compound & space group & theory & remark & estimated E$_{gap}$ [eV] \\
\hline
C$_{5}$H$_{8}$FNO$_{2}$ & #10 & ML-HSE06 & - & 6.21 \\
PtLaZnN3 & Cm & ML-HSE06 & - & 0.31 \\
Cs$_{3}$Y$_{2}$TmRe$_{2}$Se$_{5}$S$_{5}$ & #2 & ML-HSE06 & 4f levels left out & 1.86 \\
BiTeS4 & C2 & ML-HSE06 & - & 1.55 \\
GaAl2BN4 & Pmn21 & ML-HSE06 & - & 5.32 \\
N$_{12}$H$_{16}$S$_{2}$ & #7 & ML-HSE06 & - & 5.15 \\
HfTa$_{7}$V$_{7}$WO$_{40}$ & #8 & ML-HSE06 & - & 3.73 \\
Ra$_{2}$Sr$_{2}$Te$_{7}$Se & #57 & ML-HSE06 & - & 0.91 \\